Estimates for ideal, clean interfaces

Q: What does ML-predicted r2SCAN+rVV10 give for Fm-3m SrO(100) on Pmn21 Cu2HgSiS4(010)?
A: The interfacial work of separation is 0.4 J/m².

Q: What does ML-predicted r2SCAN+rVV10 give for tetragonal Sn(110) on hexagonal Sr(0001)?
A: The interfacial work of separation is 1.8 J/m².

Task: estimate the ML-predicted r2SCAN+rVV10 result for P-62m TaN(11-20) on Pm-3m Pd3Sn(100).
Answer: interfacial work of separation 2.4 J/m²

Task: estimate the ML-predicted r2SCAN+rVV10 result for La(001) on top of NaF(001) (remark: this method failed a lab check: a work of adhesion's change between two substrates).
Answer: interfacial work of separation 0.4 J/m²